formula, space group, case, method, remark, result
Fm-3m Pt(111) on P43212 ZnP2(001), -, -, ML-r2SCAN+rVV10 with HSE06 band edges, this method failed a lab check, electron barrier height 1.00 eV
BaSn2O2(OH)2, "P21/m, monoclinic", -, ML-r2SCAN+rVV10, -, m_h* 1.39 m_e
Na in Ta at 750 K, -, -, ML-r2SCAN, -, grain boundary segregation free energy -1.00 eV
Nb3Cr3N, Fd-3m, (111) surface, an ML model of the study of adsorption in HSE06 (starting from r2SCAN+rVV10's structures), -, hybrid-DFT (HSE06) adsorption energy for *H -1.35 eV
Y3ScSe6, R-3, -, ML-r2SCAN+rVV10, -, estimated electronic band gap 2.25 eV
Fe3Ca/a-HfO2 interface, -, -, ML-r2SCAN, a learned potential made the glass; this method failed a lab check, effective work function (EWF) 3.31 eV
1L MoSi2N4 in contact with TaN(100), -, -, ML-r2SCAN+rVV10 with HSE06 band edges, this method failed a lab check, electron barrier height -0.15 eV
CaSO4, "Cmcm, orthorhombic", -, ML-r2SCAN+rVV10, -, modulus of rigidity (G) 33.8 GPa
TaSb4O8F, P4mm, -, ML-HSE06, -, estimated electronic band gap 2.77 eV
Zr3Si2 on CdSe(0001), -, -, ML-r2SCAN, -, specific interfacial energy -0.35 J/m^2
LaSc2S4, "P-4m2, tetragonal", (112)-oriented surface, ML-RPBE, -, Cl adsorption energy (RPBE) -2.17 eV
FeCu3, "I4/mmm, tetragonal", (116)-oriented surface, ML-r2SCAN, -, electron work function 4.59 eV
TbPO4, I41/amd, Mg on Tb's site, ML-r2SCAN with HSE06 band edges, further charges may be stable; 4f levels left out, acceptor ionization energy (0/-) 1.26 eV
Sr4ZrN4, "P-1, triclinic", -, ML-r2SCAN+rVV10, -, "directionally averaged lattice thermal conductivity κ_l at 300 K for a monoisotopic composition (Peierls–Boltzmann equation, r2SCAN) 3.13 W/(m K)"
Mg2AuGa8, "P3m1, trigonal", -, ML-r2SCAN, -, unscreened plasma frequency 6.22 eV
La2YMn3Fe3Ge6, "C2, monoclinic", -, ML-r2SCAN, -, B_0 87 GPa